Calculated results with some random noise added

approximate HSE predicts that Zn on In's site in bixbyite In2O3 (Ia-3) has a (0/-) charge transition level above the VBM of 0.48 eV. approximate HSE predicts that F on O's site next to La on Hf's site in HfO2 (Pca21) (remark: the host may rearrange around F_O–La_Hf(+2)) has a (2+/+) charge transition level below the CBM of 5.5 eV. approximate HSE predicts that the In–Cu complex (In(Ga)–Cu(Ga)) in zinc-blende GaAs (#216) has an E_bind (positive = bound) for (Cu(Ga)-In(Ga)) (q = -2) formed from Cu(Ga) (q = -2) + In(Ga) (q = 0) of -0.26 eV. approximate HSE gives the vacancy–O complex (V(Si)–O(C)) in 4H-SiC (#186) (remark: v_Si can rearrange into a lower defect) an E_bind (positive = bound) for (O(C)-V(Si)) (q = -1) formed from O(C) (q = 0) + V(Si) (q = -1) of 4.69 eV. approximate HSE gives the Nb–N complex (Nb(Zr)–N(O)) in monoclinic ZrO2 (#14) a (3+/0) charge transition level above the VBM of 1.71 eV. approximate HSE predicts that the vacancy–Mg complex (V(Ga)–Mg(Ga)) in cubic GaP (remark: Mg_Ga–v_Ga can rearrange into a lower defect; v_Ga can rearrange into a lower defect) has an E_bind (positive = bound) for Fermi energy at the conduction band edge of -0.96 eV. approximate HSE gives interstitial O next to interstitial O in alpha-Al2O3 (R-3c) an E_bind (positive = bound) for neutral pair from neutral constituents of 0.42 eV. approximate HSE predicts that the In–C complex (In(Ga)–C(N)) in wurtzite GaN has an E_bind (positive = bound) for (C(N)-In(Ga)) (q = 0) formed from C(N) (q = 0) + In(Ga) (q = 0) of -0.49 eV. approximate HSE gives the H–O complex (H(i)–O(N)) in zinc-blende BN a (2+/0) charge transition level above the VBM of 2.69 eV. approximate HSE predicts that Ge on Si's site next to Sb on Si's site in diamond cubic Si (Fd-3m) has an E_bind (positive = bound) for neutral pair from neutral constituents of 0.27 eV. approximate r²SCAN gives interstitial Na (Na(i)) diffusion in tetragonal SnO (charge state +1) a 2D migration barrier in the (0 0 1) plane of 0.88 eV. approximate HSE predicts that a vacancy of Ge next to interstitial Li in diamond-cubic Ge (Fd-3m) (remark: the atom fills the vacancy) has a (0/-) charge transition level below the CBM of 1 eV. approximate HSE predicts that Zr on Al's site next to interstitial H in wurtzite AlN (P63mc) has an E_bind (positive = bound) for Fermi energy at mid-gap of 0.39 eV. approximate r²SCAN gives interstitial Fe (Fe(i)) diffusion in ordered crystalline InGaZnO4 (charge state +2, unpaired electrons: 4) a ΔEm ([0 1 0] direction) of 0.71 eV. approximate HSE gives the Mg–B complex (Mg(Si)–B(Si)) in beta-Si3N4 (#176) an E_bind (positive = bound) for Fermi energy at mid-gap of -1.4 eV. approximate HSE gives the N–Li complex (N(O)–Li(Ga)) in beta-Ga2O3 (#12) (remark: Li_Ga–N_O(+5) has rearranged away from the named sites; the host may rearrange around Li_Ga–N_O(+5); Li_Ga–N_O(+5) may not be converged) a (5+/3+) charge transition level below the CBM of 3.56 eV. approximate HSE gives C on Si's site next to Hf on Si's site in alpha-quartz SiO2 (P3221) (remark: C_Si–Hf_Si(-2) can rearrange into a lower defect; C_Si–Hf_Si(-2) has rearranged away from the named sites; the host may rearrange around C_Si–Hf_Si(-2); C_Si–Hf_Si can rearrange into a lower defect) a (0/2-) charge transition level below the CBM of 0.67 eV. approximate r²SCAN gives interstitial Mo (Mo(i)) diffusion in hexagonal La2O3 (charge state +2) (remark: The lowest form's or the saddle's largest moves, in the smaller cell and then in HSE06, add up to over 0.8 Å, so HSE06's value is less sure; If the spin changes on the way, to 2 unpaired electrons, the barrier in r2SCAN could be as low as 2.43 eV; If the spin changes on the way, to 2 unpaired electrons, the barrier in HSE06 could be as low as 2.43 eV) a 2D migration barrier in the (0 0 1) plane of 2.96 eV. approximate HSE predicts that the Y–La complex (Y(Zr)–La(Hf)) in monoclinic ordered Hf0.5Zr0.5O2 (#7) (ordered alloy phase) has an E_bind (positive = bound) for Fermi energy at the conduction band edge of -0.08 eV.